Estimates for ideal, clean interfaces

- Fe(110) deposited on Mg-ended aluminium diboride-structured MgB2(0001): ML-r2SCAN+rVV10 (remark: this method has passed no lab check, and failed one on pairs that react) reversible work per unit area to separate the interface into two free surfaces 3.11 J/m²
- BiO2(111) [C2/c]/Si(111) [Fd-3m]: ML-r2SCAN+rVV10 work per unit area to separate the interface into two free surfaces 4.94 J/m²
- TiSi(001) [Pnma]/SiC2N4(110) [Pn-3m]: ML-r2SCAN+rVV10 (remark: this method failed a lab check: work of separation) work per unit area to separate the interface into two free surfaces 0.7 J/m²
- Cu3NbS4(100) [P-43m]/Sr4As2O(001) [I4/mmm]: ML-r2SCAN+rVV10 work per unit area to separate the interface into two free surfaces 1.07 J/m²
- Im-3m Cr(100) on Fd-3m LuRh2(100): ML-r2SCAN+rVV10 work per unit area to separate the interface into two free surfaces 4.05 J/m²
- Pt(111) deposited on V-ended cubic perovskite-structured SrVO3(001): ML-r2SCAN+rVV10 (remark: this method has passed no lab check, and failed one on pairs that react) reversible work per unit area to separate the interface into two free surfaces 1.6 J/m²
- NiSb2(010) [Pnnm]/Ta2Si(101) [I4/mcm]: ML-r2SCAN+rVV10 work per unit area to separate the interface into two free surfaces 2.22 J/m²
- Cu(110) [Fm-3m]/Ni3C(01-12) [R-3c]: ML-r2SCAN+rVV10 work per unit area to separate the interface into two free surfaces 4.13 J/m²
- NbP(001) [I41md]/TiO2(112) [I41/amd]: ML-r2SCAN+rVV10 (remark: this method failed a lab check: work of separation) work per unit area to separate the interface into two free surfaces 2.14 J/m²
- MnSb(10-11) [P63/mmc]/MgGeAs2(110) [I-42d]: ML-r2SCAN+rVV10 (remark: this method failed a lab check: work of separation) work per unit area to separate the interface into two free surfaces 1.19 J/m²
- Mg3NF3(100) [Pm-3m]/KDyS2(10-14) [R-3m]: ML-r2SCAN+rVV10 work per unit area to separate the interface into two free surfaces 1.06 J/m²
- Cd(0001) on PbF2(111) (fluorite structure): ML-r2SCAN+rVV10 (remark: this method failed a lab check: a work of adhesion's change between two substrates) reversible work per unit area to separate the interface into two free surfaces 0.41 J/m²
- Nb(110) on MoB2(01−12) (rhombohedral MoB2 structure): ML-r2SCAN+rVV10 (remark: this method has passed no lab check, and failed one on pairs that react) reversible work per unit area to separate the interface into two free surfaces 5.04 J/m²
- CaZrO3(001) [Pnma]/ZnSnP2(110) [I-42d]: ML-r2SCAN+rVV10 work per unit area to separate the interface into two free surfaces 1.19 J/m²
- Ti6Ge5(011) [Ibam]/CsPbBr3(010) [Pnma]: ML-r2SCAN+rVV10 (remark: this method failed a lab check: work of separation) work per unit area to separate the interface into two free surfaces 1.34 J/m²
- Os(10-10) [P63/mmc]/Ni3Sn4(20-1) [C2/m]: ML-r2SCAN+rVV10 work per unit area to separate the interface into two free surfaces 3.71 J/m²
- Co2B(211) [I4/mcm]/Pt(110) [Fm-3m]: ML-r2SCAN+rVV10 work per unit area to separate the interface into two free surfaces 4.43 J/m²
- MgPSe3(0001) [R-3]/BN(0001) [P63/mmc]: ML-r2SCAN+rVV10 work per unit area to separate the interface into two free surfaces 0.27 J/m²
- Au(110) [Fm-3m]/IrF3(10-14) [R-3c]: ML-r2SCAN+rVV10 (remark: this method failed a lab check: work of separation) work per unit area to separate the interface into two free surfaces 2.04 J/m²
- As2O5(100) [P212121]/RbN3(001) [I4/mcm]: ML-r2SCAN+rVV10 work per unit area to separate the interface into two free surfaces 1 J/m²
- V(110) [Im-3m]/AgAlTe2(110) [I-42d]: ML-r2SCAN+rVV10 (remark: this method failed a lab check: work of separation) work per unit area to separate the interface into two free surfaces 2.15 J/m²
- C2/m TaSb2(001) on Cmcm Gd3NbO7(010): ML-r2SCAN+rVV10 (remark: this method failed a lab check: work of separation) work per unit area to separate the interface into two free surfaces 1.36 J/m²
- MoSi2(110) [I4/mmm]/Ir(100) [Fm-3m]: ML-r2SCAN+rVV10 work per unit area to separate the interface into two free surfaces 5.45 J/m²
- PdGe(011) [Pnma]/TmAu(100) [Pm-3m]: ML-r2SCAN+rVV10 work per unit area to separate the interface into two free surfaces 3.05 J/m²